Machine-learning estimates, not calculations

Within ML-predicted HSE06, F_i-Ag_Ga in gallium(III) nitride (GaN) is found to have a binding energy (positive if they attract) (Ag_Ga(-1) + F_i(-1) → Ag_Ga–F_i(-2)) of 0.2 eV.
Within ML-predicted HSE06, Sn_Hf-Be_Hf in monoclinic hafnium dioxide (P21/c, #14) (remark: shallow levels aren't counted) is found to have a transition level above valence band (+2/+1) of 0.24 eV.
Within ML-estimated HSE06, Ta_Zr-Ag_Hf in ordered Hf0.5Zr0.5O2 (Pc, #7) (ordered alloy) is found to have a binding energy (positive if they attract) (Ag_Hf(-1) + Ta_Zr(+1) → Ag_Hf–Ta_Zr(0)) of 0.38 eV.
F_i-Sn_Zr in m-zirconium oxide was studied in ML-HSE06 (remark: shallow levels aren't counted), where its transition level above valence band (-1/-3) equals 4.22 eV.
Within ML-estimated HSE06, O_i-Nb_Al in corundum (aluminium oxide) is found to have a binding energy (positive if they attract) (Nb_Al(+2) + O_i(0) → Nb_Al–O_i(+2)) of 0.34 eV.
Within ML-predicted HSE06, N migration by the interstitial mechanism in HfSiO4 (I41/amd) (zircon-type, charge +1) is found to have a migration barrier of 1.86 eV.
Na_i-N_Si in silicon (Si) was studied in ML-HSE06 (remark: shallow levels aren't counted), where its transition level below conduction band (+1/0) equals 1.07 eV.
Cd on C's site next to P on Si's site in 4H-SiC (P63mc) was studied in ML-predicted HSE06 (remark: shallow levels aren't counted), where its transition level above valence band (0/-1) equals 1.52 eV.